Surrogate-model predictions

formula  functional  remark  work of separation [J/m²]
Pnma TiSi(001) on Pmn21 Cu2HgSiSe4(110)  ML-estimated r2SCAN+rVV10  this method failed a lab check: work of separation  1.19